Within ML-r²SCAN, Np2RbCsSb2O12 (P1, #1) is found to have a valence-band separation E<sub>v1</sub> − E<sub>v2</sub> of 0.239 eV.